Output of a DFT surrogate for real and hypothetical materials.

amorphous Hf83La9Al8 oxynitride with 34% N by ML-DFT (r2SCAN) (remark: a learned potential made the glass) -> ε(0) 23
amorphous Ta54Al23Ti23 oxide by ML-DFT (r2SCAN) (remark: a learned potential made the glass) -> ε(0) 17
amorphous Al24S76 by ML-DFT (r2SCAN) (remark: a learned potential made the glass) -> ε(0) 6.8
glassy Ga₂₄Ge₅Ti₄.₆Al₄.₆O₆₁.₉ by ML-DFT (r2SCAN) (remark: a learned potential made the glass) -> ε(0) 12
glassy Ge₂₆.₃Al₅.₇W₁.₇O₆₆.₃ by ML-DFT (r2SCAN) (remark: a learned potential made the glass) -> ε(0) 6.1
glassy Y₂₃.₈Pb₂₀.₃O₅₅.₉ by ML-DFT (r2SCAN) (remark: a learned potential made the glass) -> ε(0) 19
glassy Sn₁₂.₈Ga₁₁.₆In₇.₈Zn₆.₆O₆₁.₂ by ML-DFT (r2SCAN) (remark: a learned potential made the glass) -> ε(0) 14
glassy Si₂₁.₉B₁₅.₁Al₂.₈O₃₉.₈N₂₀.₅ by ML-DFT (r2SCAN) (remark: a learned potential made the glass) -> ε(0) 4.9
amorphous Zn75Ga21Sn4 oxide by ML-DFT (r2SCAN) (remark: a learned potential made the glass) -> ε(0) 12
amorphous Zr64Fe36 oxide by ML-DFT (r2SCAN) (remark: a learned potential made the glass) -> ε(0) 22
amorphous La51Ti46Ta3 oxide by ML-DFT (r2SCAN) (remark: a learned potential made the glass) -> ε(0) 24
glassy Zn₃₇.₇In₆.₈Mg₃.₉O₅₁.₇ by ML-DFT (r2SCAN) (remark: a learned potential made the glass) -> ε(0) 13
amorphous Te74Nb14Bi12 oxide by ML-DFT (r2SCAN) (remark: a learned potential made the glass) -> ε(0) 26
glassy germanium-arsenic-selenium-sulfur (27 at.% Ge, 21 at.% As, 36 at.% Se and 16 at.% S) by ML-DFT (r2SCAN) (remark: a learned potential made the glass) -> ε(0) 11
glassy Sc₂₂Si₁₅.₆B₄.₇O₃₀.₆N₂₇.₁ by ML-DFT (r2SCAN) (remark: a learned potential made the glass) -> ε(0) 14
glassy indium-selenium-sulfur (16 at.% In, 76 at.% Se and 8 at.% S) by ML-DFT (r2SCAN) (remark: a learned potential made the glass) -> ε(0) 13
glassy Hf₂₇.₇Al₁₀.₂O₄₄.₇N₁₇.₄ by ML-DFT (r2SCAN) (remark: a learned potential made the glass) -> ε(0) 19
amorphous Hf49Zn27Pt18Al6 oxide by ML-DFT (r2SCAN) (remark: a learned potential made the glass) -> ε(0) 17
amorphous Fe89Al11 oxynitride with 40% N by ML-DFT (r2SCAN) (remark: a learned potential made the glass) -> ε(0) 16
glassy barium-arsenic-selenium (22 at.% Ba, 47 at.% As and 31 at.% Se) by ML-DFT (r2SCAN) (remark: a learned potential made the glass) -> ε(0) 16
glassy Mg₂₃.₂Al₂₁.₄O₅₅.₄ by ML-DFT (r2SCAN) (remark: a learned potential made the glass) -> ε(0) 9
amorphous Ca60Hf27Ti13 oxide by ML-DFT (r2SCAN) (remark: a learned potential made the glass) -> ε(0) 16
glassy Hf₃₁.₇Ti₁.₇O₆₆.₇ by ML-DFT (r2SCAN) (remark: a learned potential made the glass) -> ε(0) 20
glassy chromium-selenium (7 at.% Cr and 93 at.% Se) by ML-DFT (r2SCAN) (remark: a learned potential made the glass) -> ε(0) 9
glassy germanium-antimony-tellurium-sulfur (16 at.% Ge, 34 at.% Sb, 20 at.% Te and 30 at.% S) by ML-DFT (r2SCAN) (remark: a learned potential made the glass) -> ε(0) 27
glassy Hf₁₈.₁Si₁₇.₇Ge₂.₇O₃₀.₈N₃₀.₈ by ML-DFT (r2SCAN) (remark: a learned potential made the glass) -> ε(0) 14
glassy germanium-arsenic-selenium (3 at.% Ge, 36 at.% As and 61 at.% Se) by ML-DFT (r2SCAN) (remark: a learned potential made the glass) -> ε(0) 11
amorphous Sn67Ge27As6 oxide by ML-DFT (r2SCAN) (remark: a learned potential made the glass) -> ε(0) 13
amorphous B88Bi12 oxide by ML-DFT (r2SCAN) (remark: a learned potential made the glass) -> ε(0) 5.5
glassy Ca₃₈.₂Zr₇.₈O₅₃.₉ by ML-DFT (r2SCAN) (remark: a learned potential made the glass) -> ε(0) 15
amorphous La91Se9 oxide by ML-DFT (r2SCAN) (remark: a learned potential made the glass) -> ε(0) 25
amorphous Ge26Ga16Se45Te13 by ML-DFT (r2SCAN) (remark: a learned potential made the glass) -> ε(0) 16